Estimated by a model fitted to DFT

We ran surrogate r2SCAN+rVV10 on cubic Li₂Se(111) deposited on rhombohedral Bi₂GeTe₄(0001) and found that its work of separation is 0.29 J/m2.